Surrogate-model predictions

Within ML-estimated r2SCAN+rVV10, carbon(0001) (P6$_3$/mmc) grown on calcium tungstate (001) (I4$_1$/a) (remark: this method failed a lab check: work of separation) is found to have a work of separation of 0.3 J/m².

neodymium monosulfide (100) (Fm-3m) grown on Ti$_4$O$_5$(100) (I4/m) was studied in ML-estimated r2SCAN+rVV10, where its work of separation equals 1.7 J/m².

Within ML-estimated r2SCAN+rVV10, scandium antimonide (100) (Fm-3m) grown on VRh$_3$(110) (Pm-3m) is found to have a work of separation of 2.9 J/m².

Pmmn RuB2(001) on Fm-3m NbC(100) was studied in ML-estimated r2SCAN+rVV10, where its work of separation equals 2.5 J/m².

Fm-3m VH2(111) on Pnma SnSe(100) was studied in ML-estimated r2SCAN+rVV10 (remark: this method failed a lab check: work of separation), where its work of separation equals 0.5 J/m².

Within ML-estimated r2SCAN+rVV10, trititanium aluminide (0001) (P6$_3$/mmc) grown on Ba$_3$Nb$_2$O$_8$(0001) (R-3m) (remark: this method failed a lab check: work of separation) is found to have a work of separation of 1.1 J/m².

bismuth sulfide (100) (Pnma) grown on magnesium germanide (110) (Fm-3m) was studied in ML-estimated r2SCAN+rVV10, where its work of separation equals 0.8 J/m².

Fd-3m C(111) on P63/mmc Na3As(10-10) was studied in ML-estimated r2SCAN+rVV10, where its work of separation equals 0.9 J/m².

aluminum arsenide (110) (F-43m) grown on Sr$_3$Ti$_2$O$_7$(001) (I4/mmm) was studied in ML-estimated r2SCAN+rVV10, where its work of separation equals 1.1 J/m².

Within ML-estimated r2SCAN+rVV10, TaIr$_3$(110) (Pm-3m) grown on dititanium nitride (110) (P4$_2$/mnm) is found to have a work of separation of 5.7 J/m².

Within ML-estimated r2SCAN+rVV10, Pm-3m ScAl3(110) on Pm-3m YbPd(111) is found to have a work of separation of 3.2 J/m².

Within ML-estimated r2SCAN+rVV10, neodymium monotelluride (100) (Fm-3m) grown on niobium tetratelluride (110) (P4/mcc) is found to have a work of separation of 0.9 J/m².

Nb$_5$B$_6$(010) (Cmmm) grown on NaScO$_2$(0001) (R-3m) was studied in ML-estimated r2SCAN+rVV10 (remark: this method failed a lab check: work of separation), where its work of separation equals 0.5 J/m².

bismuth(0001) (R-3m) grown on sodium azide (01-12) (R-3m) was studied in ML-estimated r2SCAN+rVV10 (remark: this method failed a lab check: work of separation), where its work of separation equals 0.2 J/m².

Within ML-estimated r2SCAN+rVV10, P4/mmm CoPt(101) on Fm-3m Mg2Sn(111) (remark: this method failed a lab check: work of separation) is found to have a work of separation of 2.2 J/m².

Pnma LaAsTe(100) on R-3m Bi2Se3(0001) was studied in ML-estimated r2SCAN+rVV10, where its work of separation equals 0.5 J/m².

PrHg(111) (Pm-3m) grown on silicon carbide (111)B (F-43m) was studied in ML-estimated r2SCAN+rVV10 (remark: this method failed a lab check: work of separation), where its work of separation equals 3.2 J/m².

lanthanum(100) (Fm-3m) grown on zinc metasilicate (110) (C2/c) was studied in ML-estimated r2SCAN+rVV10 (remark: this method failed a lab check: work of separation), where its work of separation equals 2.2 J/m².

Within ML-estimated r2SCAN+rVV10, P-3m1 Sc2C(0001) on F-43m GaN(110) (remark: this method failed a lab check: work of separation) is found to have a work of separation of 3.1 J/m².

Within ML-estimated r2SCAN+rVV10, Fd-3m LaNi2(100) on P4/mmm Ca3BN3(110) (remark: this method failed a lab check: work of separation) is found to have a work of separation of 1.6 J/m².

P63/mmc Pt2B(10-10) on Pnma CaH2(001) was studied in ML-estimated r2SCAN+rVV10 (remark: this method failed a lab check: work of separation), where its work of separation equals 2 J/m².

Within ML-estimated r2SCAN+rVV10, Fm-3m NaI(100) on P63/mmc BN(0001) is found to have a work of separation of 0.2 J/m².

Within ML-estimated r2SCAN+rVV10, Pt$_2$Si$_3$(10-10) (P6$_3$/mmc) grown on tetraindium triselenide (010) (Pnnm) (remark: this method failed a lab check: work of separation) is found to have a work of separation of 0.6 J/m².

ScPt$_3$(100) (Pm-3m) grown on trimolybdenum silicide (100) (Pm-3n) was studied in ML-estimated r2SCAN+rVV10, where its work of separation equals 4.4 J/m².